1. Zn2NiCa3 (Pnma): ML-r2SCAN Drude plasma frequency 2.73 eV
2. ZnAg5 (P-62m): ML-r2SCAN estimated energy band gap 0.00 eV